Estimated by a model fitted to DFT

Calculations on a substitutional lutetium impurity at the hafnium site paired with the sodium interstitial (Lu(Hf)–Naᵢ) in polar orthorhombic hafnium oxide (Pca2₁) with surrogate HSE06 yield an Eb for Fermi level at the host's own trapped hole's level (isolated defects minus complex) of -0.02 eV. Calculations on vacancy-assisted diffusion of substitutional fluorine on oxygen sites in α-quartz silica (charge state +3) with ML-HSE06 yield a migration barrier of 3.38 eV. Calculations on vacancy-assisted diffusion of substitutional indium on carbon sites in 3C-silicon carbide (charge state -1) with surrogate HSE06 yield a migration barrier of 5.68 eV. With surrogate HSE06, we obtain for As on N's site next to Li on Al's site in wurtzite AlN (P63mc) an Eb for As(N)²⁺ + Li(Al)⁺ -> (As(N)–Li(Al))³⁺ (isolated defects minus complex) of 5.17 eV. With surrogate HSE06, we obtain for Se on Si's site next to interstitial Li in diamond cubic Si (Fd-3m) (remark: shallow levels aren't counted) a (+/2+) double donor level above the valence band of 0.18 eV. With surrogate HSE06, we obtain for a substitutional yttrium impurity at the zirconium site paired with the nitrogen interstitial (Y(Zr)–Nᵢ) in monoclinic ordered Hf₀.₅Zr₀.₅O₂ (Pc) (compositionally ordered alloy) (remark: shallow levels aren't counted) a (0/+) donor level above the valence band of 2.12 eV. With estimated HSE06, we obtain for a substitutional lithium impurity at the indium site paired with a substitutional magnesium impurity at the indium site (LiIn–MgIn) in bixbyite indium oxide an Eb for Li(In)⁰ + Mg(In)⁻ -> (Li(In)–Mg(In))⁻ (isolated defects minus complex) of 0.71 eV. With ML-HSE06, we obtain for a substitutional calcium impurity at the aluminum site paired with a substitutional copper impurity at the aluminum site (CaAl–CuAl) in alpha-alumina (remark: shallow levels aren't counted) a (+/2+) double donor level below the conduction band of 7.81 eV. Calculations on In on Ga's site next to Sc on Ga's site in beta-Ga2O3 (C2/m) with surrogate HSE06 yield an Eb for neutral pair from neutral constituents (isolated defects minus complex) of 0.01 eV. Calculations on vacancy-assisted diffusion of substitutional oxygen on tellurium sites in zinc-blende ZnTe (charge state +2) with estimated r2SCAN yield a migration barrier of 1.52 eV. Calculations on a substitutional calcium impurity at the zinc site paired with a substitutional iron impurity at the indium site (CaZn–FeIn) in monoclinic IGZO (InGaZnO₄) (P2/m) (compositionally ordered alloy) with estimated HSE06 (remark: shallow levels aren't counted) yield a (0/+) donor level above the valence band of 0.42 eV. With estimated HSE06, we obtain for Na on Zr's site next to Si on O's site in monoclinic ZrO2 (P21/c) (remark: shallow levels aren't counted) a (-/+) transition level above the valence band of 3.56 eV. With ML-HSE06, we obtain for a substitutional indium impurity at the titanium site paired with a substitutional selenium impurity at the oxygen site (InTi–SeO) in anatase (titanium dioxide) an Eb for In(Ti)⁻ + Se(O)⁰ -> (In(Ti)–Se(O))⁻ (isolated defects minus complex) of 0.15 eV. With estimated HSE06, we obtain for Ge on Sr's site next to Na on Sr's site in tetragonal SrTiO3 (I4/mcm) an Eb for Ge(Sr)²⁺ + Na(Sr)⁻ -> (Ge(Sr)–Na(Sr))⁺ (isolated defects minus complex) of 0.08 eV. With ML-predicted HSE06, we obtain for a substitutional manganese impurity at the scandium site paired with the hydrogen interstitial (Mn(Sc)–Hᵢ) in cubic scandium oxide (remark: shallow levels aren't counted) a (2-/0) transition level above the valence band of 4.16 eV. Calculations on the lithium interstitial paired with the oxygen interstitial (Liᵢ–Oᵢ) in α-gallium nitride with ML-estimated HSE06 (remark: shallow levels aren't counted) yield a (-/+) transition level below the conduction band of 1.06 eV.